{"formula": "Cu2ZnSiS4 (110)/CaPdF6 (12-32)", "xc": "ML-r²SCAN+rVV10 with HSE06 band edges", "valence offset (film less substrate) [eV]": 3.06}
{"formula": "Ba2CaWO6 (112)/ScPdSb (110)", "xc": "ML-r²SCAN+rVV10 with HSE06 band edges", "valence offset (film less substrate) [eV]": -3.98}
{"formula": "Cu2ZnGeTe4 (001)/BaCu2Se2 (101)", "xc": "ML-r²SCAN+rVV10 with HSE06 band edges", "valence offset (film less substrate) [eV]": 0.21}
{"formula": "tetragonal GeO2 (110)/Na2Te (110)", "xc": "ML-r²SCAN+rVV10 with HSE06 band edges", "valence offset (film less substrate) [eV]": -2.31}
{"formula": "NaF (100)/CaMoO4 (001)", "xc": "ML-r²SCAN+rVV10 with HSE06 band edges", "valence offset (film less substrate) [eV]": -1.24}
{"formula": "InSe (0001) [P-6m2]/cubic CdS (110)", "xc": "ML-r²SCAN+rVV10 with HSE06 band edges", "valence offset (film less substrate) [eV]": 0.83}
{"formula": "KCl (100)/Bi2Te2Se (0001)", "xc": "ML-r²SCAN+rVV10 with HSE06 band edges", "valence offset (film less substrate) [eV]": -2.01}
{"formula": "cubic GeTe (110)/AlF3 (01-12)", "xc": "ML-r²SCAN+rVV10 with HSE06 band edges", "valence offset (film less substrate) [eV]": 7.04}
{"formula": "AgTcO4 (001)/Na2Se (111)", "xc": "ML-r²SCAN+rVV10 with HSE06 band edges", "valence offset (film less substrate) [eV]": -1.82}
{"formula": "Cu2HgSiSe4 (010)/Ge (111)", "xc": "ML-r²SCAN+rVV10 with HSE06 band edges", "valence offset (film less substrate) [eV]": -0.91}
{"formula": "ScNbO4 (11-1)/Se (10-10)", "xc": "ML-r²SCAN+rVV10 with HSE06 band edges", "valence offset (film less substrate) [eV]": -2.56}
{"formula": "SrBiO3 (10-1)/K2HgO2 (001)", "xc": "ML-r²SCAN+rVV10 with HSE06 band edges", "valence offset (film less substrate) [eV]": 1.25}